{"compound": "film of PbI₂(0001) [4H polytype] on PbS(100)", "method": "ML-r2SCAN+rVV10 with HSE06 band edges", "VBO (film − the substrate) [eV]": -2.22}
{"compound": "film of YPtSb(110) on AlInAs₂(001) [zincblende (100)]", "method": "ML-r2SCAN+rVV10 with HSE06 band edges", "VBO (film − the substrate) [eV]": 0.99}
{"compound": "film of MgF₂(100) on K₃AuO(100)", "method": "ML-r2SCAN+rVV10 with HSE06 band edges", "VBO (film − the substrate) [eV]": -6.46}
{"compound": "P42/mnm GeO2(110) on P31c Si3N4(10-10)", "method": "ML-r2SCAN+rVV10 with HSE06 band edges", "VBO (film − the substrate) [eV]": -1.68}
{"compound": "film of RbCl(100) on SrS₂(112)", "method": "ML-r2SCAN+rVV10 with HSE06 band edges", "VBO (film − the substrate) [eV]": -3.77}
{"compound": "Pa-3 MgSe2(100) on P4mm PbTiO3(210)", "method": "ML-r2SCAN+rVV10 with HSE06 band edges", "VBO (film − the substrate) [eV]": 1.07}
{"compound": "Ibam Ba2ZnAs2(010) on I4mm BaSrTi2O6(110) [perovskite (100)]", "method": "ML-r2SCAN+rVV10 with HSE06 band edges", "VBO (film − the substrate) [eV]": 3.06}
{"compound": "film of Ge(100) on Rb₂P₃(111)", "method": "ML-r2SCAN+rVV10 with HSE06 band edges", "VBO (film − the substrate) [eV]": 0.62}